Predictions of a model fitted to DFT.

When InBSb2 in Pna21 is calculated with ML-r2SCAN+rVV10, the shear modulus is 39.2 GPa.
When Cs3PuO4(OAg)2·Ag2O in P21/c is calculated with ML-r2SCAN meta-GGA, the shear modulus is 12.7 GPa.
When ZrSi2As2S2 in P-3m1 is calculated with ML-r2SCAN+D4, the shear modulus is 23.4 GPa.
We ran ML-DFT (PBEsol) on Mn24Fe17Ir17 in I-43m and found that its shear modulus is 109 GPa.